Estimates for ideal, clean interfaces

* HfMo$_2$(110) on a ZrB$_{12}$(100) substrate: surrogate r2SCAN+rVV10 work of separation per unit area 5.28 J/m^2
* Pt$_3$Ge(101) on a Ni$_3$S$_2$(01$\bar{1}$2) substrate: surrogate r2SCAN+rVV10 work of separation per unit area 2.82 J/m^2
* Cu$_3$Au(110) on a Rb$_2$ZnCl$_4$(010) substrate: surrogate r2SCAN+rVV10 (remark: this method failed a lab check: work of separation) work of separation per unit area 0.43 J/m^2
* Pnma TiSi(110) on Pm-3m YAg(100): surrogate r2SCAN+rVV10 work of separation per unit area 2.87 J/m^2
* Im-3m Nb(110) on Pnma NiSi(001): surrogate r2SCAN+rVV10 work of separation per unit area 4.13 J/m^2
* WTe$_2$(001) on a BaMg$_2$Bi$_2$(10$\bar{1}$1) substrate: surrogate r2SCAN+rVV10 (remark: this method failed a lab check: work of separation) work of separation per unit area 0.39 J/m^2
* Im-3m V(110) on I-42d AgGaSe2(101): surrogate r2SCAN+rVV10 (remark: this method failed a lab check: work of separation) work of separation per unit area 2.53 J/m^2
* PtGe$_2$(010) on an AgAlTe$_2$(101) substrate: surrogate r2SCAN+rVV10 (remark: this method failed a lab check: work of separation) work of separation per unit area 0.97 J/m^2
* interface between Ta(110) and Ca-terminated CaSnO$_3$(010) (orthorhombic perovskite type): surrogate r2SCAN+rVV10 (remark: this method failed a lab check: a work of adhesion's change between two substrates) interface separation energy 1.89 J/m^2
* SiGe(110) on an Y$_2$MoO$_6$(110) substrate: surrogate r2SCAN+rVV10 work of separation per unit area 0.68 J/m^2
* CoAl(110) on a TiO$_2$(100) (P4$_2$/mnm) substrate: surrogate r2SCAN+rVV10 (remark: this method failed a lab check: work of separation) work of separation per unit area 1.32 J/m^2
* Cu$_2$WS$_4$(001) on a CaO(100) substrate: surrogate r2SCAN+rVV10 work of separation per unit area 0.33 J/m^2
* Be(0001) on an AgI(111)B substrate: surrogate r2SCAN+rVV10 (remark: this method failed a lab check: work of separation) work of separation per unit area 0.47 J/m^2
* AuSn(10$\bar{1}$0) on a SrCuAs(0001) substrate: surrogate r2SCAN+rVV10 (remark: this method failed a lab check: work of separation) work of separation per unit area 1.13 J/m^2
* Pt$_2$B(0001) on a FeCo(110) substrate: surrogate r2SCAN+rVV10 work of separation per unit area 3.72 J/m^2
* interface between Hf(0001) and Ta-terminated TaB$_2$(0001) (aluminium diboride type): surrogate r2SCAN+rVV10 (remark: this method has passed no lab check, and failed one on pairs that react) interface separation energy 4.8 J/m^2